| Compound | Symmetry | Method | Result |
|---|---|---|---|
| Ir2YGe | Fm-3m | ML-r²SCAN | interband ε2 (0.75 eV) 19.5 |
| MnSrV4O12 | C2 | ML-r²SCAN+U | elastic constant (C33) 91 GPa |
| In0.1875Al0.8125Sb/AlAs0.5Sb0.5 on GaSb(001) | - | ML-HSE06 + SOC | predicted second layer's gap 1.32 eV |
| Y6Ge3Se2S | P1 | ML-r²SCAN | elastic constant (C33) 128 GPa |
| Ca2Y2CuPtO8 | Pnma | ML-r²SCAN | Debye temperature 448 K |
| cubic scandium monoselenide (100) on top of bcc tungsten(111) | - | ML-r²SCAN+rVV10 | contact potential -1.24 eV |
| NbPd3Ag2 | Cmmm | ML-r²SCAN | states at the Fermi level 0.446 per eV per atom |
| GaCr4Te4Sb4 | F-43m | ML-r²SCAN | distance to the next conduction band of its spin 0.11 eV |
| Dy2Te4SeO14 | P-1 | ML-r²SCAN | distance to the next conduction band 0.11 eV |
| Pd3CuRh | P-4 | ML-r²SCAN | reflectance (633 nm) 72.8 % |
| Ni2Ag2Te | P21/m | ML-r²SCAN+rVV10 | daylight through a 10 nm film 28.5 % |
| Rb2Na2IrO4 | C2/m | ML-r²SCAN and HSE06 | refractive index 1.83 |